- monolayer ZrS3 on Sn(100): ML-r2SCAN+rVV10 unrelaxed work of adhesion 0.4 J/m²
- monoclinic InGa₂Te₃ in C2/m, F substituting for Te: ML-HSE06 (remark: further charges may be stable) transition level ε(0/-) measured from the VBM 0.7 eV
- Pnma NiGe(001) on I-42d MgGeAs2(100): ML-r2SCAN+rVV10 (remark: this method failed a lab check) work per unit area to separate the interface into two free surfaces 1.6 J/m²
- Tc on an a-HfSiO₄ substrate: ML-r2SCAN (remark: a learned potential made the glass) unrelaxed W_sep 1.6 J/m²